Estimated by a model fitted to DFT

ThO$_{2}$ (111)–Cu (111) interface / ML-r²SCAN+rVV10 (remark: this method failed a lab check: a work of adhesion's change between two substrates) / W$_{sep}$ 1.01 J/m2
tetragonal TaRu (101) on top of trigonal Ti$_{2}$O (0001) / ML-r²SCAN+rVV10 / W$_{sep}$ 4.83 J/m2
P213 PdGa(110) on I-42d CuBS2(101) / ML-r²SCAN+rVV10 (remark: this method failed a lab check: work of separation) / W$_{sep}$ 1.51 J/m2
hexagonal MoP (10$\bar{1}$0) on top of orthorhombic Pd$_{3}$B (110) / ML-r²SCAN+rVV10 / W$_{sep}$ 2.88 J/m2
tetragonal Mo$_{2}$B (001) on top of rhombohedral NaInS$_{2}$ (10$\bar{1}$4) / ML-r²SCAN+rVV10 (remark: this method failed a lab check: work of separation) / W$_{sep}$ 2.59 J/m2
Pna21 ZnSiN2(120) on R-3m LiRhO2(0001) / ML-r²SCAN+rVV10 / W$_{sep}$ 1.31 J/m2
ε-TaN-type TaN (10$\bar{1}$1)–Ni (001) interface / ML-r²SCAN+rVV10 (remark: this method has passed no lab check, and failed one on pairs that react) / W$_{sep}$ 3.81 J/m2
TiSi$_{2}$ (010) [Fddd] on top of rhombohedral Bi$_{2}$GeTe$_{4}$ (0001) / ML-r²SCAN+rVV10 (remark: this method failed a lab check: work of separation) / W$_{sep}$ 0.85 J/m2
orthorhombic SrSn (111) on top of face-centered cubic Pt (110) / ML-r²SCAN+rVV10 / W$_{sep}$ 3.5 J/m2
hexagonal SrAs (10$\bar{1}$0) on top of orthorhombic CaCl$_{2}$ (100) / ML-r²SCAN+rVV10 / W$_{sep}$ 0.79 J/m2
P63/mcm Zr5Al3C(10-10) on Amm2 KNbO3(100) / ML-r²SCAN+rVV10 (remark: this method failed a lab check: work of separation) / W$_{sep}$ 0.66 J/m2
hexagonal Hf (10$\bar{1}$1) on top of hexagonal LaSeF (10$\bar{1}$0) / ML-r²SCAN+rVV10 (remark: this method failed a lab check: work of separation) / W$_{sep}$ 1.26 J/m2
orthorhombic LaRh (010) on top of cubic ScAl$_{3}$ (110) / ML-r²SCAN+rVV10 / W$_{sep}$ 2.29 J/m2
face-centered cubic Pd (111) on top of α-BaCu$_{2}$Se$_{2}$ (001) / ML-r²SCAN+rVV10 (remark: this method failed a lab check: work of separation) / W$_{sep}$ 2.25 J/m2
cubic RbF (100) on top of tetragonal SnO (001) / ML-r²SCAN+rVV10 / W$_{sep}$ 0.17 J/m2
body-centered cubic Na (110) on top of hexagonal AuSn (10$\bar{1}$1) / ML-r²SCAN+rVV10 / W$_{sep}$ 1.47 J/m2
cubic Ba$_{3}$SnO (110) on top of face-centered cubic Al (100) / ML-r²SCAN+rVV10 / W$_{sep}$ 0.91 J/m2
NaCl-type InTe (100) on top of tetragonal Ba$_{2}$ZrO$_{4}$ (001) / ML-r²SCAN+rVV10 (remark: this method failed a lab check: work of separation) / W$_{sep}$ 0.72 J/m2
cubic BaSe (100) on top of cubic PrN (100) / ML-r²SCAN+rVV10 / W$_{sep}$ 0.5 J/m2
orthorhombic BiInO$_{3}$ (100) on top of double perovskite Ca$_{3}$WO$_{6}$ (10$\bar{1}$) / ML-r²SCAN+rVV10 / W$_{sep}$ 2.09 J/m2
tetragonal TiAl (101) on top of rhombohedral KPrS$_{2}$ (0001) / ML-r²SCAN+rVV10 (remark: this method failed a lab check: work of separation) / W$_{sep}$ 0.35 J/m2
rhombohedral TiNb$_{3}$O$_{6}$ (10$\bar{1}$1) on top of cubic PbSe (110) / ML-r²SCAN+rVV10 / W$_{sep}$ 0.93 J/m2
Ta$_{2}$C (01$\bar{1}$2)–Pd (001) interface / ML-r²SCAN+rVV10 (remark: this method has passed no lab check, and failed one on pairs that react) / W$_{sep}$ 4.48 J/m2
tetragonal ZrSiSe (001) on top of hexagonal GaN (10$\bar{1}$0) / ML-r²SCAN+rVV10 (remark: this method failed a lab check: work of separation) / W$_{sep}$ 0.49 J/m2